Neural-network predictions (not first-principles results)

Ta in Ni at 850 K; ML-r²SCAN; grain boundary segregation free energy: -0.50 eV
Ru with As in solid solution (750 K); ML-r²SCAN; grain boundary segregation free energy: -0.94 eV
Cu with Sb in solid solution (900 K); ML-r²SCAN; grain boundary segregation free energy: -0.70 eV
Mg in Ag at 450 K; ML-r²SCAN; grain boundary segregation free energy: -0.15 eV
Co with Sn in solid solution (450 K); ML-r²SCAN; grain boundary segregation free energy: -0.65 eV
Pt with Te in solid solution (600 K); ML-r²SCAN; grain boundary segregation free energy: -0.75 eV
Ni with La in solid solution (400 K); ML-r²SCAN; grain boundary segregation free energy: -2.19 eV
Pb in Ag at 850 K; ML-r²SCAN; grain boundary segregation free energy: -0.28 eV